At the ML-r2SCAN+rVV10 level, LiF(100) deposited on InN(11-20) shows a shortest interfacial contact distance of 2.08 Å.
According to ML-r2SCAN+rVV10, YAg2BiSe4 [P2/m] (at 300 K) has a phonon thermal diffusivity D_ph of 0.48 mm²/s.
At the ML-r²SCAN level, V9O21(PO4) [I-4] shows an energy of cohesion of 5.75 eV atom⁻¹.
According to ML-r²SCAN, Sc₂V₂Co₂C₅ [C2/m] has a R at λ = 633 nm of 50.9 %.
At the ML-r²SCAN level, In₄Ni₃Hg₆N₅ [R-3m] shows an E(lowest non-FM order) − E(FM) of -1 meV per magnetic atom.
According to ML-r2SCAN+rVV10, CuPd(110) on Al-ended Ti2AlC(0001) (211 MAX structure) has an interfacial distance of 1.95 Å.
According to ML-r2SCAN+rVV10, K3TlSe3 [P21/c] has an elastic stiffness C44 of 8.6 GPa.
At the ML-r²SCAN level, La₂Rh₃AgGe₄ [P-4m2] shows a lowest plasmon frequency of 14.5 eV.
According to ML-r²SCAN, Rb2Cd(SeO3)2 [I-4c2] (at 300 K) has a volumetric heat capacity at constant volume of 1.88 MJ/(m³ K).
At the ML-r²SCAN level, ZrNi6Al6 [C2/m] shows an interband contribution to ε_2 at 2 eV of 15.6.
According to ML-r²SCAN, Sr2TePdO7 [Pmm2] has a sub-bandgap reflectance of 0.132.
At the ML-r2SCAN+U level, KVHBiP₂O₉ [P-1] shows a gap to the next-higher conduction band in the same spin channel of 0.15 eV.